V3W5 (space group Im-3m)
functional: ML-r²SCAN
intraband plasma frequency: 7.08 eV

P63/mmc Ta3AlC2(0001) on F-43m GaN(110)
functional: ML-r²SCAN+rVV10 with HSE06 band edges
remark: this method failed a lab check
E_c − E_F at the interface: 0.52 eV